Estimates, from a fitted model

For each compound: ML-estimated lattice constant a [ångströms]; ML-estimated formation enthalpy [eV/atom]; ML-estimated mean atomic volume [Å³]
CI₂ (No. 161) = 6.74 0.45 32.9
Be₄Br (No. 129) = 3.928 -0.29 12.01
RbNi4SbO7 (P63mc) = 6.44 -1.5 12.38
Ce3SnN0.91O0.076Se0.004 (Pm-3m) = 5.096 -1.2 24.7
Nb₆O₂₃Se₄Sr₃ (No. 189) = 7.41 -2.4 14.82
CuS2PF (P4/nmm) = 5.585 -0.9 18.47
LiLaSb₂ (No. 129) = 4.406 -1.0 26.2
Ca₃VRuO₇ (No. 139) = 7.34 -2.7 12.16
Ti0.2Nb0.2Sb0.01W0.19Si2Mo0.2Ta0.2 (P6222) = 4.829 -0.46 14.09
RbPN₂ (No. 122) = 6.128 -0.8 14.15
RbZn4Sb3 (P4/mmm) = 4.469 -0.24 26.7
BaCo₂(PSi₄)₂ (No. 148) = 6.307 -0.40 16.22
Ag6BaTe4 (P63mc) = 11.61 -0.49 26.5
BaCe₂Se₅Co (No. 140) = 8.40 -1.8 26.2
Re₀.₁Ir₀.₉O₃ (No. 129) = 5.403 -0.73 12.54
SmSi₃B (No. 221) = 4.325 -0.39 16.05